# Neural-network predictions (not simulated directly)

[ML-hybrid DFT (HSE06)] HgMgSeS (space group R3m), Sc on Hg's site (remark: further charges may be stable): Ec − ε(0/-1) = 0.01 eV
[ML-hybrid DFT (HSE06)] monoclinic Ba3Ga2N4 (space group C2/c), N self-interstitial (N(i)) (remark: further charges may be stable): Ec − ε(0/-1) = 1.10 eV
[ML-r2SCAN+rVV10 with HSE06 band edges] SrZn4S5 (space group P213), Zn on S's site (remark: further charges may be stable): Ec − ε(0/-1) = 0.57 eV
[ML-hybrid DFT (HSE06)] BaBi2B4O10 (space group P21/c), Gd on Bi's site (remark: further charges may be stable; 4f levels left out): Ec − ε(0/-1) = 0.56 eV
[ML-hybrid DFT (HSE06)] hexagonal CaAs (space group P-62m), H in an interstitial position (H(i)) (remark: further charges may be stable): Ec − ε(0/-1) = 0.34 eV
[ML-hybrid DFT (HSE06)] Ba2Sn (space group Pnma), Ce on Ba's site (remark: further charges may be stable): Ec − ε(0/-1) = 0.01 eV
[ML-r2SCAN with HSE06 band edges] orthorhombic CaGe2O5, substitutional Re on the Ge site (ReGe) (remark: further charges may be stable): Ec − ε(0/-1) = 0.25 eV
[ML-r2SCAN with HSE06 band edges] HfZrO4 (space group P-1), Al on Hf's site (remark: further charges may be stable): Ec − ε(0/-1) = 4.28 eV